an Al0.5In0.5P/Si0.875Ge0.0625Sn0.0625 heterostructure on Si(110) was studied in ML-HSE06+SOC (remark: this method failed a lab check), where its VBO (In0.5Al0.5P relative to Si0.875Ge0.0625Sn0.0625) equals -0.6 eV.
an As(0001) contact to 1L-GeSe was studied in ML-r²SCAN+rVV10 with HSE06 band edges (remark: this method failed a lab check), where its ΦBn equals 1.2 eV.
a SiSb(010) slab [C2/m, #12] was studied in ML-r²SCAN+rVV10, where its γ_surf equals 0.7 J/m².
a ScNi/diamond(111) Schottky contact was studied in ML-r²SCAN with HSE06 band edges (remark: this method failed a lab check), where its ΦBn equals 4.1 eV.
LaSeO4F [C2/m, #12] was studied in ML-DFT (r2SCAN), where its effective hole mass equals 7 m₀.
Ir(001) on a CaO(110) substrate was studied in ML-r²SCAN+rVV10 with HSE06 band edges, where its ΦBn equals 2.5 eV.
Li2Ca3YGe3Au9 [C2, #5] was studied in ML-DFT (r2SCAN), where its formation energy per atom equals -0.6 eV atom⁻¹.
Oxygen-site chlorine in Sc2CsSiPO8 [P-3m1, #164] was studied in ML-hybrid DFT (HSE06) (remark: further charges may be stable), where its trap level Et − Ev (0/-) equals 5.1 eV.
Within ML-DFT (r2SCAN), a largely disordered SrTi gate on HfSiO4 (remark: a learned potential made the glass) is found to have an unrelaxed Wad of 3.1 J/m².
A neutral oxygen vacancy in CuTlAlSe4O16 [Cc, #9] (O-rich) was studied in ML-DFT (r2SCAN), where its formation energy E_f equals 0.9 eV.
Within ML-hybrid DFT (HSE06), La on Ba's site in BaGa4O7 [Pmn21] (remark: further charges may be stable) is found to have a trap level Et − Ev (+/0) of 4.6 eV.
Within ML-r²SCAN+rVV10, a TaN(100) contact to 1L-PtS2 is found to have a work per unit area to rigidly separate the interface of 2.9 J/m².